Formula & Symmetry & Case & Theory & Remark & Result \\
\hline
ML MoSSe (Se side down) in contact with Nb2CS2 & - & - & ML-r²SCAN+rVV10 & - & unrelaxed work of adhesion 0.36 J/m2 \\
C14H16N2O2 & P21 & (001) surface & an ML model of the study of adsorption in HSE06 (starting from r²SCAN's structures) & - & F adsorption energy (HSE06) 0.89 eV \\
Hf(0001) on Si-ended V3Si(111) (A15 structure) & - & - & ML-r²SCAN+rVV10 & this method failed a lab check & work of interfacial separation per unit area 4.05 J/m2 \\
Li4Cu2SbAsS8 & P1, #1 & - & ML-r²SCAN & - & lattice contribution to the thermal conductivity at 300 K (directional average, single isotope per element, r2SCAN + BTE) 2.74 W/(m·K) \\
Ba14Nb12FeAgO39 & I4/m, #87 & - & ML-HSE & - & predicted E_g 0.00 eV \\
(331)-oriented NiAl2 surface & Fm-3m, #225 & - & an ML model of the study of adsorption in HSE06+D4 (starting from r²SCAN's structures) & - & energy of adsorption of CO from the D4-corrected HSE06 hybrid functional -1.62 eV \\
BaSnO2 & Pbcm, #57 & Zn atom occupying a Sn lattice site (ZnSn) & ML-HSE & further charges may be stable & E(0/1+) - E_VBM 0.33 eV \\
(312)-oriented K3Ba2US6 surface & C2/m, #12 & from the bulk band edges & ML-r²SCAN+rVV10 & - & ionization potential 4.05 eV \\
Y2BeSi2 & Pmm2, #25 & Y interstitial migration, path: the easiest & ML-r²SCAN on a learned potential's paths & - & migration barrier 0.89 eV \\
LiTiO(PO4) & P-1 & - & ML-HSE & - & predicted E_g 4.91 eV \\
HfAl & Pm-3m, #221 & Hf interstitial migration, path: the easiest & ML-r²SCAN on a learned potential's paths & - & migration barrier 0.34 eV \\
ScTl & P4/mmm, #123 & - & ML-r²SCAN & - & modulus of rigidity (G) 32.9 GPa \\
Be3Al2BH5Br10 & P-1 & - & ML-HSE & - & predicted E_g 5.73 eV \\
(401)-oriented Fe4Co5Ge surface & C2/m, #12 & - & ML-r²SCAN & - & surface energy σ 2.47 J/m2 \\
CdZnTe2 (100) [zincblende (110)] on an YScO3 (100) substrate & - & - & ML-r²SCAN+rVV10 & this method failed a lab check & interface separation energy 0.67 J/m2 \\
Al21ZnGaFe2Co28 & P4/mmm & - & ML-r²SCAN & - & modulus of rigidity (G) 122 GPa \\
a-W–O–N (29.1 at.% W, 38.3 at.% O and 32.6 at.% N) & - & - & ML-r²SCAN & a learned potential made the glass & static k value 17.9 \\
Ca3LaAs3 & P213, #198 & - & ML-r²SCAN & - & low-frequency dielectric constant 23.8 \\
(010)-oriented ordered Sn0.25Si0.75C surface & Pmc21, #26 & - & ML-r²SCAN & - & ionization potential 5.00 eV \\
Gd2Cr3S12 & P-1, #2 & - & ML-r²SCAN & - & predicted E_g 0.43 eV \\
manganese disulfide (MnS2) & Pnnm, #58 & (111) face & ML-r²SCAN & - & H adsorption energy (r2SCAN) -0.10 eV \\
Te2Se3Br & P-1, #2 & - & ML-r²SCAN+rVV10 & without LO-TO splitting & highest Γ-point phonon frequency 235 cm-1 \\
Pd (111)/B2O3 (01−11) stack & - & - & ML-r²SCAN+rVV10 & this method failed a lab check & work of interfacial separation per unit area 0.49 J/m2 \\
(100)-oriented SrCdFeGaO5 surface & P212121, #19 & - & ML-r²SCAN+U+rVV10 & - & ionization potential 5.40 eV \\
silicon carbide (SiC) & F-43m, #216 & Fe atom occupying a C lattice site (FeC) & an ML model of the study of a defect (r²SCAN, against HSE06's band edges, with one trapped carrier's self-interaction removed) & further charges may be stable & mid-gap defect formation energy in the most favourable chemical-potential limit 4.89 eV \\
CaTi(BO3)2 & R-3, #148 & paired Ca-on-Ti and Ti-on-Ca antisites, charge: 0 & ML-r²SCAN & - & formation energy of a close antisite pair 3.33 eV \\
LaCoRuGe2 & I-4m2, #119 & - & ML-r²SCAN & - & Drude plasma energy ħΩ_p 3.53 eV \\
Cu3Zn2O4 & P4/mmm, #123 & - & ML-HSE & - & predicted E_g 1.11 eV \\
a-Te19.2Ta8.2Sr6.8O65.8 & - & - & ML-HSE & a learned potential made the glass & predicted bandgap energy with band tails included 3.79 eV \\
amorphous Ge0.5Nb0.5O1.93N0.21 on top of ML MoS2 & - & - & ML-r²SCAN with hybrid band edges & a learned potential made the glass; this method failed a lab check & electron barrier height 0.71 eV \\
(101)-oriented AgZn surface & Pmma, #51 & - & ML-r²SCAN & - & work function 4.39 eV \\
InHf3S6 & P-31m, #162 & - & ML-r²SCAN+rVV10 & - & K_0 34.8 GPa \\